Machine-learning estimates (not simulated directly).

[ML-r2SCAN] Zn3As2Se6 (I-43m), (211) surface: ionization energy = 5.65 eV
[ML-r2SCAN with HSE06's shift] glassy InGeSi (atomic ratio In:Ge:Si = 17:41:42) (remark: a learned potential made the glass; this method failed a lab check): predicted Tauc gap = 0.62 eV
[ML-r2SCAN+rVV10] Ni(111) on YAlO3(010) (orthorhombic perovskite structure) (remark: this method failed a lab check): work of separation = 2.14 J/m²
[ML-r2SCAN] La6MgMn (I4/mmm, tetragonal): shear modulus = 17.1 GPa
[ML-r2SCAN] NiZn on InAs(110): interface energy = 0.92 J/m²
[ML-RPBE] CrNiPt3 (110) (Cmcm, orthorhombic): adsorption energy of CH3 by RPBE = 0.58 eV
[ML-r2SCAN+rVV10] glassy Hf–Nb–Bi–O (21.6 at.% Hf, 7.5 at.% Nb, 3.6 at.% Bi and 67.3 at.% O) (remark: a learned potential made the glass): formation energy = -3.31 eV/atom
[ML-HSE06+SOC] Al0.75Ga0.25As/Al0.6875Ga0.3125As on GaAs(001) (remark: this method failed a lab check): hole barrier from the first layer into the second = -0.04 eV